Neural-network predictions for known or invented materials (not first-principles results)

Al$_2$GeS$_4$ (space group #66) was studied in ML-r²SCAN+rVV10, where its estimated band gap E$_g$ equals 2.3 eV.

Within ML-r2SCAN, Li$_2$SiS$_3$ (space group #157) is found to have an estimated band gap E$_g$ of 2.2 eV.

Within ML-r2SCAN, Nb$_2$Ru$_5$B$_2$Sb (space group #127) is found to have an estimated band gap E$_g$ of 0.0 eV.

Within ML-r²SCANh, Ba2Pa2O7 (space group Fd-3m) is found to have an estimated band gap E$_g$ of 3.6 eV.

KCuIn$_2$Se$_4$ (space group #63) was studied in ML-r²SCAN+rVV10, where its estimated band gap E$_g$ equals 0.2 eV.

Ca$_4$IrZn (space group #15) was studied in ML-r2SCAN, where its estimated band gap E$_g$ equals 0.0 eV.

Within ML-r2SCAN, Ag4V3Ru5 (space group Amm2) is found to have an estimated band gap E$_g$ of 0.0 eV.

Ta$_3$Mn$_4$Ga (space group #123) was studied in ML-r2SCAN, where its estimated band gap E$_g$ equals 0.0 eV.